These calculated values have been blurred a little, so none is exact

approximate HSE06 run on monoclinic hafnium oxide (space group P21/c, no. 14), Ta_Hf-Al_Hf finished: E_b for Al_Hf[1-] + Ta_Hf[1-] → (Al_Hf-Ta_Hf)[2-] (energy released on pairing) = 0.08 eV
approximate HSE06 run on corundum (alumina), N_O-Ca_Al finished: E_b for Ca_Al[1-] + N_O[0] → (Ca_Al-N_O)[1-] (energy released on pairing) = -0.23 eV